These calculated values have been blurred a little, so none is exact

Calculations on substitutional B neighboring substitutional B in c-Si with approximate DFT-HSE06 yield a binding energy (positive if they attract) (Fermi level at the conduction band's bottom) of -1.22 eV.

With approximate DFT-HSE06, we obtain for a Nb atom occupying a Hf lattice site neighboring interstitial F in monoclinic HfO2 (remark: Nb_Hf–F_i can rearrange into a lower defect; F_i can rearrange into a lower defect) a binding energy (positive if they attract) (Nb_Hf(-1) + F_i(-1) → Nb_Hf–F_i(-2)) of -0.43 eV.